Surrogate-model predictions

compound; functional; remark; work of separation [J/m²]
ZnGeAs₂(100) [I4̄2d]/CaZrO₃(010) [Pnma] interface; surrogate r²SCAN+rVV10; -; 1.15
Ru₅Si₃(010) [Pbam]/Ba₂NF(101̄4) [R3̄m] interface; surrogate r²SCAN+rVV10; this method failed a lab check: work of separation; 2.21
Pt(111) [Fm3̄m]/Tm₂O₂S(0001) [P3̄m1] interface; surrogate r²SCAN+rVV10; this method failed a lab check: work of separation; 1.5
Pmmn Cu3Al(021) on P63mc BeO(10-10); surrogate r²SCAN+rVV10; this method failed a lab check: work of separation; 1.38
Pt₅Se₄(001) [P2₁/c]/TaB(010) [Cmcm] interface; surrogate r²SCAN+rVV10; -; 3.43
VRh₃(100) [Pm3̄m]/Cr₃C(011) [Pnma] interface; surrogate r²SCAN+rVV10; -; 5.37
Ni(111) bonded to C54-structured TiSi₂(111); surrogate r²SCAN+rVV10; this method has passed no lab check, and failed one on pairs that react; 3.89
LiPd(0001) [P6̄m2]/Zn(0001) [P6₃/mmc] interface; surrogate r²SCAN+rVV10; -; 2.24
Pm-3n Mo3Ge(100) on R-3c AlF3(01-12); surrogate r²SCAN+rVV10; this method failed a lab check: work of separation; 0.87
Cmcm CaSO4(100) on Fm-3m K2O(110); surrogate r²SCAN+rVV10; -; 0.78
Sr₂TiO₄(001) [I4/mmm]/La₃TaO₇(001) [Cmcm] interface; surrogate r²SCAN+rVV10; -; 1.68
Cu₂GeTe₃(010) [Imm2]/LuN(100) [Fm3̄m] interface; surrogate r²SCAN+rVV10; this method failed a lab check: work of separation; 0.67